Properties predicted by machine learning for real and hypothetical materials (not simulated directly)

Compound	Space group	Case	Method	Remark	Result
InP/GaAs0.4375Sb0.5625 on GaAs(001)	-	-	ML-HSE06 + SOC	this method failed a lab check	conduction band offset ΔEc (positive if lower in InP) 0.34 eV
amorphous Sb38Ge20S42	-	-	ML-r2SCAN+rVV10	a learned potential made the glass	material density 4.44 g/cm^3
tetragonal La₈SiSb₅	No. 82	-	ML-r2SCAN+rVV10	-	shear elastic modulus 29.1 GPa
(1 1 1) cubic Al₂CoTa₃C surface	No. 227	-	ML-RPBE	-	E_ads(N) from RPBE -2.23 eV
(1 1 1) orthorhombic ZnNa₂Si₂O₆ surface	No. 43	from the bulk band edges	ML-r²SCAN	-	IP 6.26 eV
(0001) trigonal Zr₂Rh₃ surface	No. 164	-	ML-r2SCAN+rVV10	-	surface energy σ 2.02 J/m2
rhombohedral PuY₃Cs₃Se₈	No. 166	neutral selenium vacancy, Se-rich	ML-r²SCAN	-	formation energy 3.10 eV
(0 0 1) tetragonal V₂In₃N₆ surface	No. 139	-	ML-r²SCAN	-	electron work function 3.80 eV